Task: estimate the ML-r2SCAN result for CdZn3 (Pm-3m).
Answer: bulk modulus 71 GPa

Task: estimate the ML-r2SCAN+rVV10 result for CVSe3 (Ama2).
Answer: plasma frequency 1.3 eV

Task: estimate the ML-r2SCAN result for ordered PdIn₀.₅Ga₀.₅ (P6₃/mmc, no. 194).
Answer: estimated band gap 0.0 eV

Task: estimate the ML-r2SCAN+rVV10 result for HfSe₂Br₂ (C2/m, no. 12).
Answer: hole mass 1.5 m_e

Task: estimate the ML-r2SCAN with HSE06's shift result for amorphous Al-Y-O (cation ratio Al:Y = 51:49) (remark: a learned potential made the glass; this method failed a lab check).
Answer: estimated Tauc gap 5.7 eV

Task: estimate the ML-r2SCAN+rVV10 result for amorphous Sc59C41 at 2.411 g/cm³ (remark: a learned potential made the glass).
Answer: Young's modulus 121 GPa

Task: estimate the ML model of a learned potential result for amorphous Se-Ga-S (20 at.% Ga and 19 at.% S, balance Se).
Answer: density 4.0 g/cm³

Q: What does ML-r2SCAN with HSE06 band edges give for La on Ba's site in Ba2YSbO6 (Fm-3m) (remark: further charges may be stable)?
A: The transition level above valence band (0/-1) is 4.6 eV.

Task: estimate the ML-r2SCAN result for Ti₄Cu₃Ga (R3̄m, no. 166).
Answer: energy of formation -0.2 eV per atom

Q: What does ML-r2SCAN, over all directions give for ZrCr₂Ga₃Bi₃Se₁₄ (P2₁/c, no. 14)?
A: The mean electron mass is 2.5 electron masses.

Task: estimate the ML-r2SCAN result for YInFe₂O (P6₃/mmc, no. 194).
Answer: estimated band gap 0.0 eV

Q: What does an ML model of the study of adsorption in HSE06 (starting from r2SCAN's structures) give for the Nb₂BeSi (012) surface (P2₁/m, no. 11)?
A: The adsorption energy of Cl by HSE06 is -2.3 eV.

Task: estimate the ML-r2SCAN with HSE06 band edges result for a Tm substitutional on Cd in CuCdGaS₃ (Cm, no. 8) (remark: further charges may be stable; 4f levels left out).
Answer: transition level above valence band (+1/0) 1.4 eV

Q: What does ML-r2SCAN+rVV10 give for amorphous Sn-Ti-O (cation ratio Sn:Ti = 60:40) (remark: a learned potential made the glass)?
A: The Young's modulus is 125 GPa.

Q: What does ML-r2SCAN give for dilute-limit Cu incorporation in Ta (Im3̄m, no. 229)?
A: The heat of solution from its element is 0.7 eV.

Q: What does ML-r2SCAN and r2SCAN+rVV10 give for Ga2Te5 (C2/m)?
A: The electronic permittivity is 13.